Estimates for ideal, clean interfaces

rhombohedral NaTmS$_{2}$(10$\bar{1}$4) grown on tetragonal zinc silicon arsenide (110) by ML-r2SCAN+rVV10 => work of separation 0.67 J/m²
orthorhombic Ir$_{3}$Si$_{4}$(100) grown on cubic cesium chloride (100) by ML-r2SCAN+rVV10 (remark: this method failed a lab check: work of separation) => work of separation 0.57 J/m²
cubic dititanium carbide (111) grown on hexagonal thulium(0001) by ML-r2SCAN+rVV10 => work of separation 3.63 J/m²
Pb(001) on NbO(110) (niobium monoxide structure) by ML-r2SCAN+rVV10 (remark: this method has passed no lab check, and failed one on pairs that react) => work of separation 1.79 J/m²